Rough figures, taken from calculations and perturbed at random

We ran approximate DFT-HSE06 on the (P_Si–P_Si) defect complex in Si2N2O (Cmc2_1) and found that its binding energy (positive if they attract) (Fermi level at the valence band's top) is -1.05 eV.

We ran approximate DFT-HSE06 on the (Sc_Zr–Sc_Zr) defect complex in monoclinic ZrO2 and found that its binding energy (positive if they attract) (Sc_Zr(-1) + Sc_Zr(-1) → Sc_Zr–Sc_Zr(-2)) is -0.64 eV.

We ran approximate DFT-HSE06 on C on Si's site next to Pt on Si's site in diamond cubic Si (Fd-3m) and found that its transition level above valence band (0/-1) is 1.33 eV.

We ran approximate DFT-HSE06 on the (Si_Hf–F_i) defect complex in baddeleyite-type HfO2 (remark: Si_Hf–F_i(+2) can rearrange into a lower defect; Si_Hf–F_i can rearrange into a lower defect; the host may rearrange around Si_Hf–F_i(+2); F_i(+1) can rearrange into a lower defect; F_i can rearrange into a lower defect) and found that its binding energy (positive if they attract) (Si_Hf(+1) + F_i(+1) → Si_Hf–F_i(+2)) is 0.39 eV.